formula	space group	functional	estimated least direct gap [eV]
B6P	Cmce	ML-r²SCAN	2.9